Estimates from a network trained on simulations for real and hypothetical materials (not first-principles results):

ML-r²SCAN run on K3ScS3 in P63/m, (0001) surface finished: VBM depth below vacuum = 4.46 eV
ML-r²SCAN run on Be₄CdMgP₄ in P4̄m2, tetragonal finished: heat of formation = -0.35 eV atom⁻¹
ML-r²SCAN run on TaAl6Cu2W3 in P-3m1 finished: free-carrier plasma frequency = 3.52 eV
ML-HSE run on Mg3(AsO4)2 in P-1, (100) surface, from the bulk band edges finished: VBM depth below vacuum = 8.93 eV
ML-r2SCAN+rVV10 run on bilayer AlSe (remark: this method failed a lab check) finished: work of separation W_sep = 0.224 J/m^2
ML-r2SCAN+D3 run on amorphous Ge20As10Te29S41 (remark: a learned potential made the glass) finished: formation energy per atom (ΔEf) = -0.10 eV atom⁻¹
ML-r2SCAN+U run on CaMnAl2O6 in C2, (100) surface finished: VBM depth below vacuum = 4.12 eV
ML-HSE run on a-Ga₀.₅₂Se₀.₄₈ (remark: a learned potential made the glass) finished: predicted E_gap (excl. tail states) = 2.41 eV
ML-r²SCAN run on CsPa₂UO₈ in F222, orthorhombic finished: predicted band gap Eg = 0.84 eV
ML-RPBE run on (1 0 4)-oriented Hg₃Cd₃In surface in I4mm, tetragonal finished: Ead of H using RPBE = 0.59 eV
ML-r2SCAN+rVV10 run on a-Ta₀.₄₂Zr₀.₃₂P₀.₂₆O₂.₃₄ (remark: a learned potential made the glass) finished: mass density ρm = 5.51 g/cm^3
ML-HSE06 with spin–orbit coupling run on Zn₀.₆₈₇₅Cd₀.₃₁₂₅Te/CdSe heterojunction grown on CdTe(001) (remark: this method failed a lab check) finished: VBO (first layer relative to the second layer) = 0.57 eV
ML-r²SCAN run on (0 0 1)-oriented Th₂Ga surface in I4/mcm, tetragonal finished: work function Φ = 3.79 eV
ML-r²SCAN run on Os on AlGaN2(10-10) finished: areal energy density of the interface = 3.47 J/m^2
an ML model of a learned potential run on a-Al₀.₄₂Y₀.₂₉Si₀.₂₉O₁.₆₅ finished: ρ_mass = 3.45 g/cm^3
ML-r²SCAN run on crystalline Zr3NbN4 on amorphous SiO2 (remark: a learned potential made the glass) finished: work of separation with slabs frozen at the interface geometry = 1.16 J/m^2